Machine-learning estimates, not calculations

crystal  symmetry  system  theory  remark  result
wurtzite GaN  P63mc  C on Ga's site next to interstitial Ga  estimated HSE06  shallow levels aren't counted  (+4/+2) defect level above the top of the valence band 0.95 eV
silicon (Si)  -  defect pair of a single vacancy and an interstitial Ni atom  ML-estimated HSE06  shallow levels aren't counted  (-1/-2) defect level above the top of the valence band 0.97 eV
4H-silicon carbide  -  defect pair of Si on the C site and W incorporated on the C sublattice  ML-predicted HSE06  shallow levels aren't counted  (+1/0) defect level above the top of the valence band 2.41 eV
beta-silicon nitride  -  defect pair of Li incorporated on the Si sublattice and Ti incorporated on the Si sublattice  ML-HSE06  shallow levels aren't counted  (-2/-3) defect level above the top of the valence band 2.41 eV
monoclinic ZrO2  P21/c  Sn on Zr's site next to Ti on Zr's site  estimated HSE06  shallow levels aren't counted  (0/-1) defect level above the top of the valence band 3.76 eV
alpha-SnO  P4/nmm  As on O's site next to Cd on Sn's site  estimated HSE06  shallow levels aren't counted  (+1/0) defect level above the top of the valence band 0.15 eV
InGaZnO4  P2/m  Ga on In's site next to Y on Ga's site, an ordered alloy  ML-HSE06  shallow levels aren't counted  (+1/0) defect level above the top of the valence band 0.22 eV
alpha-quartz silica  P3$_{2}$21  defect pair of F incorporated on the O sublattice and an interstitial Na atom  surrogate HSE06  shallow levels aren't counted  (0/-2) defect level above the top of the valence band 7.59 eV
zinc-blende SiGe  F-43m  defect pair of B incorporated on the Si sublattice and Sc incorporated on the Ge sublattice, an ordered alloy  surrogate HSE06  shallow levels aren't counted  (0/-1) defect level above the top of the valence band 0.11 eV
diamond (carbon)  -  defect pair of substitutional Ag and substitutional B  estimated HSE06  shallow levels aren't counted  (+1/0) defect level above the top of the valence band 0.86 eV
magnesium oxide (MgO)  -  defect pair of an interstitial Cu atom and an interstitial F atom  ML-estimated HSE06  shallow levels aren't counted  (+2/+1) defect level above the top of the valence band 0.83 eV
2H-MoS2  P63/mmc  Sr on Mo's site next to Ta on Mo's site  ML-estimated HSE06  shallow levels aren't counted  (-1/-2) defect level above the top of the valence band 0.82 eV
rutile (titanium dioxide)  -  defect pair of Zr incorporated on the Ti sublattice and a native Ti interstitial  ML-predicted HSE06  shallow levels aren't counted  (+1/0) defect level above the top of the valence band 3.32 eV
aluminum nitride (AlN)  -  defect pair of Ga incorporated on the Al sublattice and Sb incorporated on the Al sublattice  ML-predicted HSE06  shallow levels aren't counted  (+2/0) defect level above the top of the valence band 3.6 eV
β-gallium(III) oxide  C2/m  defect pair of Al incorporated on the Ga sublattice and Fe incorporated on the Ga sublattice  ML-estimated HSE06  shallow levels aren't counted  (+1/0) defect level above the top of the valence band 0.67 eV
alpha-quartz germania  -  defect pair of In incorporated on the Ge sublattice and an interstitial Mn atom  ML-estimated HSE06  shallow levels aren't counted  (0/-1) defect level above the top of the valence band 5.1 eV
HfSiO4  I41/amd  Sn on Si's site next to interstitial F  estimated HSE06  shallow levels aren't counted  (0/-1) defect level above the top of the valence band 1.48 eV
zinc oxide (ZnO)  -  defect pair of Ag incorporated on the Zn sublattice and Cu incorporated on the Zn sublattice  ML-predicted HSE06  shallow levels aren't counted  (+1/0) defect level above the top of the valence band 0.27 eV
wurtzite BeO  P63mc  interstitial H next to interstitial K  surrogate HSE06  shallow levels aren't counted  (0/-2) defect level above the top of the valence band 9.28 eV
ferroelectric orthorhombic hafnia  -  defect pair of Al incorporated on the Hf sublattice and Sn incorporated on the Hf sublattice  ML-HSE06  shallow levels aren't counted  (0/-1) defect level above the top of the valence band 1 eV
bixbyite In2O3  Ia-3  C on In's site next to a vacancy of In  ML-HSE06  shallow levels aren't counted  (+1/0) defect level above the top of the valence band 1.83 eV
gallium phosphide (GaP)  -  defect pair of In incorporated on the Ga sublattice and an interstitial H atom  surrogate HSE06  shallow levels aren't counted  (+1/-1) defect level above the top of the valence band 1.29 eV
2H-WSe2  P63/mmc  Ca on W's site next to interstitial O  estimated HSE06  shallow levels aren't counted  (+1/0) defect level above the top of the valence band 0.03 eV
cubic yttria  -  defect pair of F incorporated on the O sublattice and Nb incorporated on the Y sublattice  ML-predicted HSE06  shallow levels aren't counted  (+2/+1) defect level above the top of the valence band 3.76 eV
CuAu-type GaInAs$_{2}$  -  defect pair of a native In interstitial and an interstitial Na atom, an ordered alloy  estimated HSE06  shallow levels aren't counted  (+2/0) defect level above the top of the valence band 0.56 eV
A-type lanthana  -  defect pair of Be incorporated on the La sublattice and Si incorporated on the La sublattice  ML-HSE06  shallow levels aren't counted  (+3/+2) defect level above the top of the valence band 0.42 eV
ZrSiO4  I41/amd  In on Si's site next to Sn on Zr's site  ML-estimated HSE06  shallow levels aren't counted  (+1/0) defect level above the top of the valence band 0.26 eV